Estimates for ideal, clean interfaces

hexagonal Hf2S(10-10) covered by cubic TmMg(110) was studied in ML-r2SCAN+rVV10, where its work of separation equals 2.1 J/m².
Within ML-r2SCAN+rVV10, tetragonal CuAlS2(110) covered by orthorhombic Y3TaO7(100) is found to have a work of separation of 1.1 J/m².
Within ML-r2SCAN+rVV10, cubic YIr2(100) covered by B2 HoRh(100) is found to have a work of separation of 4.3 J/m².
Within ML-r2SCAN+rVV10, orthorhombic HfGeTe4(010) covered by tetragonal SnO(001) is found to have a work of separation of 0.2 J/m².
Within ML-r2SCAN+rVV10, P63/mmc NiSb(0001) on Pnma Ni2Si(101) is found to have a work of separation of 3.6 J/m².
Within ML-r2SCAN+rVV10, cubic CsCl(110) covered by cubic BaO(100) is found to have a work of separation of 0.4 J/m².
Within ML-r2SCAN+rVV10, P4/mmm TiAl(001) on P4/mmm K2PtCl4(111) (remark: this method failed a lab check: work of separation) is found to have a work of separation of 2.7 J/m².
Within ML-r2SCAN+rVV10, I4/mcm W5Si3(101) on P21 Te2O5(001) (remark: this method failed a lab check: work of separation) is found to have a work of separation of 2.2 J/m².